A fitted model's guesses for known or invented materials (not first-principles results):

Ti2Nb12InPt9Rh4 (Cm), Rh–In exchange defect, charge: 0 by ML-r2SCAN -> energy cost of swapping two nearby atoms 0.2 eV
SrCd2Sb2 (Pnma), Cd–Sr exchange defect, charge: 0 by ML-r²SCAN+rVV10 -> energy cost of swapping two nearby atoms 1.6 eV
ordered Al0.5Ga0.5F2 (C2/c), Ga–Al exchange defect, charge: 0 by ML-r2SCAN -> energy cost of swapping two nearby atoms 1.6 eV
CaCu2Si (P63/mmc), Cu and Si on each other's sites, charge: 0 by ML-r2SCAN -> energy cost of swapping two nearby atoms 1.0 eV